Estimates, from a fitted model

Columns: ML-estimated ion-clamped dielectric constant; ML-estimated Debye temperature θ_D [K]
cubic perovskite MgCsF3 is 2.13, 366
Zn12Si3PdSe20 is 6.5, 248
Al0.64In0.1248C0.0052Ga0.23N is 4.54, 709
Fe3Ga2Na2H17 is 3.85, 403
Al0.64In0.13Ga0.2162Cu0.0138N is 4.55, 705
TlGaO2 is 4.57, 242
RbP3O8 is 2.35, 353
Te0.12Se0.88O is 5.1, 207
MnSc2O4 is 3.92, 576
Bi2Cs4O5 is 3.56, 146
CoN3 is 8.0, 533
AlS is 5.9, 323
Fe0.7Cu0.3Sc2S4 (space group Fd-3m) is 7.2, 368
CeHS is 6.2, 351
Zn2Fe2O5 is 4.93, 503
Sr0.91Rb0.09O2 is 2.99, 372
MnBi0.09Sb1.91Te4 is 30.2, 164
La5Sb3I6O30 is 3.98, 280
Cd0.91Mn0.09Se is 6.3, 179
TlErCa2Ge2Se8 is 6.6, 203
Al3LiBaSb4 is 10.9, 238
Cu0.4Zn0.6Cr2S4 is 8.4, 366
Al0.7In0.3N is 4.68, 661
PbCr2S4 is 10.0, 273